Crystal  Symmetry  System  Method  Remark  Result
SiO2/HfO2 (amorphous, oxide dipole layer with Tb/Zr = 75/25)  -  -  ML-r2SCAN  a learned potential made the glass; this method failed a lab check; the HfO2 is largely crystalline  ΔVt -0.332 V
CoPdZr6  I4/mmm, tetragonal  (1 1 2) surface  ML-RPBE  -  O adsorption energy (RPBE) -3.05 eV
V(110) on SiO2(100) (rutile structure)  -  -  ML-r2SCAN+rVV10  this method failed a lab check  work of separation (WoS) 1.43 J/m²
MnSiZr  Pnma, orthorhombic  neutral V_Mn defect, Mn-rich growth conditions  ML-r2SCAN  -  E_form 2.29 eV
SiO2/HfO2 (amorphous, oxide dipole layer with Nd/Ga = 75/25)  -  -  ML-r2SCAN  a learned potential made the glass; this method failed a lab check; the HfO2 is largely crystalline  ΔVt -0.461 V
Ca2Ir12Si7  P-6  -  ML-r2SCAN  -  intrinsic resistivity at 300 K 104 μΩ·cm
a-SiTe (atomic ratio Si:Te = 29:71)  -  -  ML-r2SCAN with HSE06's shift  a learned potential made the glass; this method failed a lab check  estimated E_g (Tauc) 1.12 eV
Al5F21InKRb2  C2/c, monoclinic  -  ML-r2SCAN+rVV10  -  shear modulus of elasticity 28.6 GPa
BT2  Pnma, orthorhombic  Mn_Ti defect, in the growth environment that most promotes this defect  ML-r2SCAN with HSE06 band edges  further charges may be stable  formation energy with the Fermi level at midgap 0.57 eV
TiO2  I41/amd  Al on Ti's site  ML-HSE06  further charges may be stable  (1+/0) thermodynamic transition level above the valence band edge 0.61 eV
HfZn2/silicon(001) interface, with interfacial As  -  -  ML-r2SCAN with HSE06 band edges  this method failed a lab check  Φ_Bn 0.23 eV
hexagonal Nb2AlC(0001)/tetragonal tellurium dioxide (101) Schottky contact  -  -  ML-r2SCAN+rVV10 with HSE06 band edges  this method failed a lab check  Φ_Bn 1.69 eV
B2HoRh2  P4/nmm, tetragonal  (1 0 1) surface  ML-r2SCAN  -  E_vac − E_F 3.32 eV
Pt in Au at 900 K  -  -  ML-r2SCAN  -  grain-boundary segregation free energy ΔG_seg -0.06 eV
Bi4Hf2Sc2Ti  P4/mmm, tetragonal  -  ML-r2SCAN+rVV10  -  plasma frequency 3.38 eV
Ag2Au3Ga2  C2/m  -  ML-r2SCAN  -  bulk modulus B_0 106 GPa
tantalum(110) on a B-terminated molybdenum diboride (0001) substrate  -  -  ML-r2SCAN+rVV10  this method failed a lab check  work of separation (WoS) 5.86 J/m²
SnPO3F homobilayer  -  -  ML-r2SCAN+rVV10  this method failed a lab check  interlayer separation energy 0.312 J/m²
S6Sc2VZr  P21/c, monoclinic  (1 1 0) surface  ML-r2SCAN  -  surface formation energy 0.74 J/m²
BiGaMg2  P4/mmm, tetragonal  -  ML-r2SCAN  without LO-TO splitting  ω_max(Γ) 218 cm⁻¹
Cs2PoO3  P2  -  ML-r2SCAN+rVV10  -  electron effective mass 1.73 m_0
amorphous Si52S48  -  -  ML-r2SCAN+D3  a learned potential made the glass  estimated energy gap excluding band tails 2.11 eV
magnesium telluride  P63/mmc, hexagonal  vanadium substitutional on Mg  ML-HSE06  further charges may be stable  (1+/0) thermodynamic transition level above the valence band edge 0.19 eV
AsCa2O6V  Pna21, orthorhombic  (2 1 0) surface  ML-r2SCAN  -  surface formation energy 0.60 J/m²